Machine-learning estimates for real and hypothetical materials (not simulated directly)

With ML-hybrid DFT (HSE06), we obtain for the (11-1) surface plane of SrNb2O(P4O13)(P2O7) (C2/m) (from the bulk band edges) a valence band maximum below the vacuum level of 10.23 eV. With ML-hybrid DFT (HSE06), we obtain for a (100)-oriented Ba6Ge3Mo2O18 surface (C2/m) (from the bulk band edges) a valence band maximum below the vacuum level of 6.90 eV. With ML-DFT (r2SCAN), we obtain for the (130) surface of CrAsO4 (Cmcm) (from the bulk band edges) a valence band maximum below the vacuum level of 7.21 eV. With ML-DFT (r2SCAN), we obtain for a (110)-oriented La2InSe2O3 surface (P21/c) (from the bulk band edges) a valence band maximum below the vacuum level of 4.74 eV. Calculations on a (100)-oriented cubic nickelous oxide surface (from the bulk band edges) with ML-hybrid DFT (HSE06) yield a valence band maximum below the vacuum level of 5.70 eV. Calculations on the (10-11) surface of InAl(BO3)2 (R-3) (from the bulk band edges) with ML-DFT (r2SCAN) yield a valence band maximum below the vacuum level of 8.34 eV. With ML-r2SCAN+rVV10, we obtain for a (310)-oriented PSe2 surface (C2/m) (from the bulk band edges) a valence band maximum below the vacuum level of 5.19 eV. Calculations on a (112)-oriented InGaP2 surface (P-4m2) (from the bulk band edges) with ML-hybrid DFT (HSE06) yield a valence band maximum below the vacuum level of 5.56 eV.